Surrogate-model predictions

ML-HSE06 run on monoclinic HfO2, barium replacing a hafnium atom paired with carbon on the hafnium site finished: E_B (neutral) = 2.4 eV
ML-estimated HSE06 run on alpha-quartz SiO2 in P3221, complex of one C atom in place of a host Si atom and Si at a site normally held by O at nearest-neighbour separation finished: fixed-charge binding energy (q = +1) = 3.88 eV
ML-estimated HSE06 run on corundum (Al2O3), Sb on Al's site next to Ti on Al's site finished: binding energy (positive if they attract) (Sb_Al(-1) + Ti_Al(-1) → Sb_Al–Ti_Al(-2)) = 0.36 eV
ML-estimated HSE06 run on 2H-AlN, substitutional Li on the Al site directly beside Se at a site normally held by N finished: binding energy of the complex formed via Li_Al(-2) + Se_N(+1) → Li_Al–Se_N(-1) = 2.01 eV